# Output of a DFT surrogate for known or invented materials (not calculations)

| compound | method | remark | electron barrier from the first layer into the second [eV] |
|---|---|---|---|
| AlGaAs (75% Al)/In0.1875Al0.1875Ga0.625As on a (001) InP substrate | ML-HSE06 + SOC | this method failed a lab check | -0.40 |
| InGaSb (25% In)/InAlSb (18.75% In) on a (001) InP substrate | ML-HSE06 + SOC | this method failed a lab check | 0.09 |